Estimated by a model fitted to DFT

Within estimated r²SCAN+rVV10, Ni(111) with a Ni3Se2(10-11) overlayer is found to have a work of separation of 2.45 J/m².

Within estimated r²SCAN+rVV10, fcc Co(111) with a Nb3Ge(110) overlayer is found to have a work of separation of 3.92 J/m².

Within estimated r²SCAN+rVV10, Bi2Ru2O7(111) with a Cd(0001) overlayer is found to have a work of separation of 1.03 J/m².

Cu2CdGeSe4(001) with a W2B(001) overlayer was studied in estimated r²SCAN+rVV10 (remark: this method failed a lab check: work of separation), where its work of separation equals 3.1 J/m².

Ba2ZrS4(001) with a TiS3(001) overlayer was studied in estimated r²SCAN+rVV10, where its work of separation equals 0.34 J/m².

Within estimated r²SCAN+rVV10, FePd(001) with a Nb(100) overlayer is found to have a work of separation of 5.09 J/m².

Within estimated r²SCAN+rVV10, NaI(100) with a Sn(100) overlayer (remark: this method failed a lab check: work of separation) is found to have a work of separation of 0.26 J/m².

Within estimated r²SCAN+rVV10, Sn(100) on MgF2(110) (rutile structure) (remark: this method failed a lab check: a work of adhesion's change between two substrates) is found to have a work of separation of 0.34 J/m².

SrAu2O4(110) with a FeNi(101) overlayer was studied in estimated r²SCAN+rVV10 (remark: this method failed a lab check: work of separation), where its work of separation equals 3.93 J/m².

Within estimated r²SCAN+rVV10, P4/mmm TaRu(101) on Fm-3m Pb(100) is found to have a work of separation of 2.21 J/m².

Within estimated r²SCAN+rVV10, ZnSiN2(010) with a NbP(001) overlayer (remark: this method failed a lab check: work of separation) is found to have a work of separation of 3.21 J/m².

SnSe2(0001) with an YPt3(110) overlayer was studied in estimated r²SCAN+rVV10 (remark: this method failed a lab check: work of separation), where its work of separation equals 1.88 J/m².